Compound, Symmetry, Functional, Result
AlAuZr(10-10) slab, "P-6m2, No. 187", "ML-BEEF-vdW, on RPBE's structures", adsorption energy ΔE_S calculated with the BEEF-vdW functional -2.93 eV
LaCeAs₂Pd₆(110) slab, "I4/mmm, No. 139", ML-RPBE, RPBE adsorption energy of CO -1.06 eV